At the ML-DFT (r2SCAN) level, Fe8WNb3 (P3m1) shows a plasma energy ħω_p of 2.47 eV.
According to ML-DFT (r2SCAN), V5Ga (Cmmm) has a plasma energy ħω_p of 2.69 eV.
At the ML-DFT (r2SCAN) level, HgCo5 (P6_3/m) shows a plasma energy ħω_p of 5.43 eV.
At the ML-r2SCAN+rVV10 level, Sr2SbTe (Cmcm) shows a plasma energy ħω_p of 1.83 eV.
According to ML-DFT (r2SCAN), Ga5CoGd (P4/mmm) has a plasma energy ħω_p of 4.39 eV.
At the ML-DFT (r2SCAN) level, Rh3Sc3Ge (P6_3cm) shows a plasma energy ħω_p of 2.55 eV.
At the ML-DFT (r2SCAN) level, Mg2AlB6 (Pbam) shows a plasma energy ħω_p of 4.83 eV.
At the ML-DFT (r2SCAN) level, Pt2Ir2Ni3 (C2/m) shows a plasma energy ħω_p of 4.22 eV.
At the ML-DFT (r2SCAN) level, NdMgInGa7Cu6 (Cm) shows a plasma energy ħω_p of 4.92 eV.
At the ML-r2SCAN+rVV10 level, Sr6RhAu (C2/m) shows a plasma energy ħω_p of 2.43 eV.
According to ML-DFT (r2SCAN), V3Ta3As4C4 (P-3m1) has a plasma energy ħω_p of 3.22 eV.
According to ML-r2SCAN+rVV10, Y8As3NS3 (R3m) has a plasma energy ħω_p of 2.40 eV.